Surrogate-model predictions

hexagonal PtSn(101̄0) on top of cubic GaAs(110) by surrogate r2SCAN+rVV10 (remark: this method failed a lab check: work of separation) → work of separation W_sep 1.43 J/m^2
cubic Ta(100) on top of cubic FeRh(110) by surrogate r2SCAN+rVV10 → work of separation W_sep 4 J/m^2
cubic CoSi₂(111) on top of orthorhombic Cu₂CdGeS₄(010) by surrogate r2SCAN+rVV10 (remark: this method failed a lab check: work of separation) → work of separation W_sep 1.05 J/m^2
tetragonal WSi₂(001) on top of cubic LaSn₃(111) by surrogate r2SCAN+rVV10 → work of separation W_sep 1.93 J/m^2
Im-3 CoSb3(110) on R-3m RbYS2(10-14) by surrogate r2SCAN+rVV10 → work of separation W_sep 0.68 J/m^2
cubic TlCl(110) on top of cubic Ag₂O(110) by surrogate r2SCAN+rVV10 → work of separation W_sep 0.92 J/m^2
hexagonal MnSb(101̄0) on top of monoclinic NiPS₃(001) by surrogate r2SCAN+rVV10 (remark: this method failed a lab check: work of separation) → work of separation W_sep 0.39 J/m^2
orthorhombic OsP₂(001) on top of rhombohedral Ba₃As₂O₈(0001) by surrogate r2SCAN+rVV10 → work of separation W_sep 0.81 J/m^2
R-3 Mo3Te4(10-11) on R-3m BaSiF6(10-10) by surrogate r2SCAN+rVV10 (remark: this method failed a lab check: work of separation) → work of separation W_sep 0.36 J/m^2
orthorhombic Ta₅B₆(010) on top of orthorhombic ZrPtGe(001) by surrogate r2SCAN+rVV10 → work of separation W_sep 3.86 J/m^2
rhombohedral CuRhO₂(101̄1) on top of cubic GaN(110) by surrogate r2SCAN+rVV10 → work of separation W_sep 2.15 J/m^2
tetragonal Ta₅Si₃(101) on top of cubic TiRe(110) by surrogate r2SCAN+rVV10 → work of separation W_sep 4.78 J/m^2
rhombohedral PdCoO₂(011̄2) on top of cubic NiSi₂(111) by surrogate r2SCAN+rVV10 → work of separation W_sep 2.17 J/m^2
cubic RbI(100) on top of cubic Li₂Se(111) by surrogate r2SCAN+rVV10 → work of separation W_sep 0.24 J/m^2
trigonal SrZn₂As₂(0001) on top of cubic ZnTe(111)B by surrogate r2SCAN+rVV10 → work of separation W_sep 0.85 J/m^2
tetragonal Bi₂O₂Te(101) on top of cubic CdF₂(111) by surrogate r2SCAN+rVV10 → work of separation W_sep 0.55 J/m^2
tetragonal Sn(100) on top of rhombohedral Bi₂Te₂Se(0001) by surrogate r2SCAN+rVV10 (remark: this method failed a lab check: work of separation) → work of separation W_sep 0.36 J/m^2
orthorhombic ScGe(001) on top of orthorhombic Sr₂Si(001) by surrogate r2SCAN+rVV10 (remark: this method failed a lab check: work of separation) → work of separation W_sep 1.19 J/m^2
tetragonal ZrSiSe(001) on top of tetragonal In(001) by surrogate r2SCAN+rVV10 → work of separation W_sep 0.49 J/m^2
tetragonal PdHg(110) on top of tetragonal ScVO₄(100) by surrogate r2SCAN+rVV10 (remark: this method failed a lab check: work of separation) → work of separation W_sep 0.53 J/m^2
rhombohedral PtCoO₂(0001) on top of trigonal HfTe₂(0001) by surrogate r2SCAN+rVV10 → work of separation W_sep 2.39 J/m^2
hexagonal ZrTe(101̄0) on top of monoclinic LaTaO₄(001) by surrogate r2SCAN+rVV10 (remark: this method failed a lab check: work of separation) → work of separation W_sep 0.45 J/m^2
cubic MgAu(111) on top of hexagonal WS₂(0001) by surrogate r2SCAN+rVV10 (remark: this method failed a lab check: work of separation) → work of separation W_sep 0.74 J/m^2
hexagonal Hf(0001) on top of rhombohedral RbSmS₂(0001) by surrogate r2SCAN+rVV10 (remark: this method failed a lab check: work of separation) → work of separation W_sep 0.33 J/m^2